# Values estimated by a neural network for known or invented materials (not simulated directly)

Zr₃Pt₃Zn₂Ge (No. 38) / ML-r²SCAN / ε_2 at 633 nm 25.8
ZrTi₃Fe₁₆ (No. 156) / ML-r²SCAN / ε_2 at 633 nm 28.1
Ba₃PdPt₂ZnAl₂ (No. 38) / ML-r²SCAN / ε_2 at 633 nm 11.4
ZrNiCu (No. 129) / ML-r²SCAN / ε_2 at 633 nm 20.6
Y₅ScInFe₅ (No. 119) / ML-r²SCAN / ε_2 at 633 nm 18.3
Nb6AlSb (Pm-3) / ML-r²SCAN / ε_2 at 633 nm 26.7
Ba₁₄Zr₇Ga₁₂Ni₆ (No. 8) / ML-r²SCAN / ε_2 at 633 nm 17.6
NiRuSb4 (P2/m) / ML-r²SCAN / ε_2 at 633 nm 21.4
LaYAl₄Ga₂Ag₃ (No. 157) / ML-r²SCAN / ε_2 at 633 nm 25.4
Ca₃Fe₂SiRh₂O₁₃ (No. 156) / ML-r2SCAN+U / ε_2 at 633 nm 2.8
Ga2RhCu3Sn4 (P-4m2) / ML-r²SCAN / ε_2 at 633 nm 23.6
VN (P-6m2) / ML-r²SCAN / ε_2 at 633 nm 22.5
TaGa₁₂Si₆ (No. 148) / ML-r²SCAN / ε_2 at 633 nm 37.5
W₄CrCo₆B (No. 146) / ML-r²SCAN / ε_2 at 633 nm 33.7
Ti₄InMn₅ (No. 83) / ML-r²SCAN / ε_2 at 633 nm 16.7
Al₂PtGa₆ (No. 12) / ML-r²SCAN / ε_2 at 633 nm 36.0